Approximate values from a learned model (not simulated directly).

[ML-hybrid DFT (HSE06)] Ga1 H9 N3 P1 (P2₁/c, monoclinic): predicted minimum vertical gap between the valence and conduction bands = 5.20 eV
[ML-r2SCAN+rVV10] Br2 Cl4 K1 Mg1 Pb1 Rb1 (P2₁/m, monoclinic): predicted minimum vertical gap between the valence and conduction bands = 4.23 eV